Machine-learning estimates, not calculations

At the ML-DFT-HSE06 level, a B-on-Al substitution complexed with vanadium in an interstitial position in alpha-aluminum(III) oxide (remark: shallow levels aren't counted) shows an ε(+/0) − E<sub>v</sub> of 5.78 eV.

At the estimated DFT-HSE06 level, a F-on-P substitution complexed with a Ni-on-Ga substitution in zinc-blende gallium monophosphide in F-43m shows a binding energy E<sub>b</sub> (n-type limit, E<sub>F</sub> = E<sub>c</sub>, energy cost of separating the pair) of 0.16 eV.

According to surrogate DFT-HSE06, N on O's site next to P on O's site in rhombohedral LaAlO3 in R-3c (remark: shallow levels aren't counted) has an ε(2+/0) − E<sub>v</sub> of 2.44 eV.

According to surrogate DFT-HSE06, interstitial N next to interstitial N in monoclinic ZrO2 in P21/c (remark: shallow levels aren't counted) has an ε(4+/2+) − E<sub>v</sub> of 1.31 eV.

At the ML-predicted DFT-HSE06 level, P on C's site next to interstitial Cl in 4H-SiC in P63mc (remark: shallow levels aren't counted) shows an ε(2+/0) − E<sub>v</sub> of 1.86 eV.

At the surrogate DFT-HSE06 level, a Be-on-In substitution complexed with a native O interstitial in bixbyite diindium trioxide in Ia-3 (remark: shallow levels aren't counted) shows an ε(0/−) − E<sub>v</sub> of 1.77 eV.

According to ML-estimated DFT-HSE06, a K-on-Ga substitution complexed with Co in an interstitial position in wurtzite gallium mononitride has a binding energy E<sub>b</sub> (K<sub>Ga</sub><sup>2-</sup> + Co<sub>i</sub><sup>2+</sup> -> (K<sub>Ga</sub>-Co<sub>i</sub>)<sup>0</sup>, energy cost of separating the pair) of 2.51 eV.

According to surrogate DFT-HSE06, a Sn-on-Ca substitution complexed with K in an interstitial position in fluorite calcium difluoride (remark: shallow levels aren't counted) has an E<sub>c</sub> − ε(3+/+) of 4.64 eV.

According to surrogate DFT-HSE06, C on O's site next to La on Zn's site in wurtzite ZnO in P63mc (remark: shallow levels aren't counted) has an ε(5+/4+) − E<sub>v</sub> of 0.11 eV.

According to surrogate DFT-HSE06, a Ti-on-Mg substitution complexed with a Zr-on-Mg substitution in periclase (magnesium monoxide) has a binding energy E<sub>b</sub> (n-type limit, E<sub>F</sub> = E<sub>c</sub>, energy cost of separating the pair) of 0.56 eV.

According to ML-predicted DFT-HSE06, substitutional Ag complexed with substitutional O in diamond cubic elemental silicon has a binding energy E<sub>b</sub> (neutral defects, energy cost of separating the pair) of 2.5 eV.

At the ML-estimated DFT-HSE06 level, Ni on Al's site next to interstitial H in wurtzite AlN in P63mc shows a binding energy E<sub>b</sub> (p-type limit, E<sub>F</sub> = E<sub>v</sub>, energy cost of separating the pair) of 0.05 eV.

At the estimated DFT-HSE06 level, a Br-on-O substitution complexed with a Sn-on-Hf substitution in HfO<sub>2</sub> (hafnium(IV) oxide) in Pca2<sub>1</sub> (remark: shallow levels aren't counted) shows an ε(4+/3+) − E<sub>v</sub> of 0.13 eV.

According to surrogate DFT-HSE06, substitutional Zn complexed with Cr in an interstitial position in α-germanium has a binding energy E<sub>b</sub> (n-type limit, E<sub>F</sub> = E<sub>c</sub>, energy cost of separating the pair) of 0.83 eV.

At the surrogate DFT-HSE06 level, a Ti-on-W substitution complexed with a vacancy on the W sublattice in 2H-tungsten(IV) selenide (remark: shallow levels aren't counted) shows an ε(2−/3−) − E<sub>v</sub> of 1.34 eV.

According to surrogate DFT-HSE06, Mo diffusing interstitially in zinc-blende boron monoarsenide (doubly positive) has a migration barrier of 2.36 eV.

At the ML-estimated DFT-HSE06 level, Li on Sn's site next to Mg on Sn's site in rutile SnO2 in P42/mnm (remark: shallow levels aren't counted) shows an ε(2−/3−) − E<sub>v</sub> of 2.04 eV.

According to ML-estimated DFT-HSE06, Bi on Ge's site next to C on Ge's site in zinc-blende SiGe in F-43m (an ordered alloy) has a binding energy E<sub>b</sub> (Bi<sub>Ge</sub><sup>+</sup> + C<sub>Ge</sub><sup>0</sup> -> (Bi<sub>Ge</sub>-C<sub>Ge</sub>)<sup>+</sup>, energy cost of separating the pair) of 0.13 eV.

At the ML-estimated DFT-HSE06 level, a La-on-In substitution complexed with H in an interstitial position in zinc-blende indium monophosphide shows a binding energy E<sub>b</sub> (La<sub>In</sub><sup>0</sup> + H<sub>i</sub><sup>-</sup> -> (La<sub>In</sub>-H<sub>i</sub>)<sup>-</sup>, energy cost of separating the pair) of 0.25 eV.

At the ML-predicted DFT-r2SCAN level, La diffusing interstitially in wurtzite beryllium monoxide (triply positive) shows a migration barrier of 2.79 eV.

At the estimated DFT-HSE06 level, F in an interstitial position complexed with Ni in an interstitial position in CuAu-I ordered In<sub>0.5</sub>Ga<sub>0.5</sub>As in P-4m2 (atomically ordered alloy) (remark: shallow levels aren't counted) shows an ε(0/−) − E<sub>v</sub> of 0.41 eV.

According to ML-DFT-r2SCAN, migration of the Pt<sub>Ta</sub>–V<sub>Ta</sub> pair in rock-salt tantalum(IV) carbide has a migration barrier of 4.56 eV.

According to surrogate DFT-HSE06, Si on Cd's site next to Sr on Cd's site in zinc-blende CdTe in F-43m (remark: shallow levels aren't counted) has an ε(2+/0) − E<sub>v</sub> of 1.3 eV.

At the ML-estimated DFT-HSE06 level, Ti on Ge's site next to interstitial Cu in alpha-quartz GeO2 in P3121 shows a binding energy E<sub>b</sub> (neutral defects, energy cost of separating the pair) of 0.4 eV.